Calculated results with some random noise added

compound; space group; system; method; remark; result
α-quartz SiO2; P3221; C at an O site next to N in place of one O atom; approximate HSE06; "C_O–N_O(-1) has rearranged away from the named sites; C_O–N_O(-1) may not be converged"; fixed-charge binding energy (q = -1) 0.91 eV
wurtzite AlN; -; Mg_Al-V_Al complex; approximate HSE06; "Mg_Al–v_Al can rearrange into a lower defect; v_Al can rearrange into a lower defect"; complex binding energy, Mg_Al(-1) + v_Al(+1) → Mg_Al–v_Al(0) 0.46 eV